{"compound": "Li5Ba6Cu5CdGe4Si2S24", "space_group": "P1", "system": "F on S's site", "method": "an ML model of the study of a defect (r²SCAN, against HSE06's band edges)", "remark": "further charges may be stable", "defect formation enthalpy at mid-gap E_F under the growth conditions most favourable to the defect [eV]": 1.54}
{"compound": "amorphous Hf60La30Fe10 oxynitride with 50% N", "method": "ML-r²SCAN+rVV10", "remark": "a learned potential made the glass", "elastic modulus [GPa]": 118}
{"compound": "C12H13N5O5", "space_group": "#4", "system": "(001) surface, from the bulk band edges", "method": "ML-r2SCAN", "ionization potential (IP) [eV]": 5.88}
{"compound": "SrAl2O4", "space_group": "C2", "system": "neutral Al vacancy, Al-rich", "method": "ML-r2SCAN", "defect formation energy [eV]": 12.18}
{"compound": "NaCuHgSiSe4", "space_group": "#82", "system": "Va_Cu", "method": "ML-r²SCAN with HSE06 band edges", "remark": "further charges may be stable", "(0/-) level relative to the valence band maximum [eV]": 0.08}
{"compound": "YCu2P2", "space_group": "#164", "system": "(0001) surface", "method": "ML-r2SCAN", "electron work function [eV]": 5.26}
{"compound": "MoIrZn2", "space_group": "#225", "method": "ML-r²SCAN, quasi-harmonic to first order", "r²SCAN orientation-averaged coefficient of linear thermal expansion at room temperature [10⁻⁶/K]": 10.5}
{"compound": "AlxGa1−xSb (x = 0.9375)–InxGa1−xAs (x = 0.9375) heterointerface, coherently strained to (001)-oriented InP", "method": "ML-HSE06+SOC", "remark": "this method failed a lab check", "ΔE_c (In0.9375Ga0.0625As relative to Al0.9375Ga0.0625Sb) [eV]": -1.05}
{"compound": "ThP (100)/WB2 (10-12)", "method": "ML-r²SCAN+rVV10", "remark": "this method failed a lab check", "W_sep [J m-2]": 2.49}
{"compound": "amorphous Nb2O5-HfO2-ZrO2 (molar ratio 44.9:49.3:5.8)", "method": "ML-r²SCAN+rVV10", "remark": "a learned potential made the glass", "elastic modulus [GPa]": 90}
{"compound": "a-SiO2/a-HfO2 interface with TbO_x interlayer (Tb dose 10.9×10¹⁴ cm⁻²)", "method": "ML-r2SCAN", "remark": "a learned potential made the glass; this method failed a lab check; the HfO2 is largely crystalline", "threshold voltage shift [V]": -0.410}
{"compound": "RhAgHg2F8", "space_group": "#97", "method": "ML-r2SCAN", "hole effective mass m_p* [mₑ]": 10.8}
{"compound": "Bi2FrO4Cl", "space_group": "#12", "method": "ML-r2SCAN", "predicted band gap [eV]": 1.70}
{"compound": "RhCu2Zn3", "space_group": "#65", "method": "ML-PBEsol", "predicted band gap [eV]": 0.00}
{"compound": "WMo2Te2S4", "space_group": "P3m1", "system": "(11-20) surface", "method": "ML-r²SCAN+rVV10", "specific surface energy [J m-2]": 1.61}
{"compound": "CrNi3", "space_group": "I4/mmm", "system": "(001) surface", "method": "ML-r2SCAN", "electron work function [eV]": 4.54}
{"compound": "amorphous MgO-GeO2-TiO2 (molar ratio 67:17:16)", "method": "ML-r²SCAN+rVV10", "remark": "a learned potential made the glass", "per-atom formation energy [eV per atom]": -2.77}
{"compound": "La(CoF4)3", "space_group": "#176", "method": "ML-r2SCAN", "predicted band gap [eV]": 1.52}
{"compound": "Ca9Mn2O11", "space_group": "#65", "method": "ML-r²SCAN+U", "enthalpy of formation [eV per atom]": -3.02}
{"compound": "amorphous Ta51Cr31Au18", "method": "ML-r2SCAN", "remark": "a learned potential made the glass", "per-atom formation energy [eV per atom]": 0.25}
{"compound": "ZnO", "space_group": "#186", "system": "Pd_i", "method": "an ML model of the study of a defect (r²SCAN, against HSE06's band edges)", "remark": "further charges may be stable", "defect formation enthalpy at mid-gap E_F under the growth conditions most favourable to the defect [eV]": 3.88}
{"compound": "Pu(SO4)(TeO3)", "space_group": "P21/c", "method": "ML-HSE06", "predicted band gap [eV]": 3.21}
{"compound": "Y4V14C7S17", "space_group": "#1", "method": "ML-PBEsol", "electron-phonon resistivity at 300 K [μΩ-cm]": 247}
{"compound": "amorphous SiO2-TiO2 (35 mol% TiO2, balance SiO2)", "method": "ML-r²SCAN with HSE06's shift", "remark": "a learned potential made the glass; this method failed a lab check", "predicted Tauc gap [eV]": 4.75}